Estimates, from a fitted model

# ML-estimated band gap [electron volts]; ML-estimated Debye temperature [kelvins]; ML-estimated linear coefficient of thermal expansion [10⁻⁶/K]; ML-estimated heat conductivity [W m⁻¹ K⁻¹]
Cs2Se: 3.26, 114, 34.9, 0.78
Ca4AlTiN5: 2.74, 540, 10.4, 3.10
NaGaSe2: 2.93, 207, 20.7, 1.62
SmAs0.75V1.25BiO8: 2.80, 348, 7.0, 1.98
SrS0.2Se0.8: 3.78, 267, 14.7, 5.1
Nd2NiSe2O8: 3.66, 364, 13.4, 1.68
ordered Mg0.2Cd0.8Te: 1.84, 161, 4.8, 1.95
Ca3Lu3.85La0.15O9: 5.58, 405, 9.4, 2.16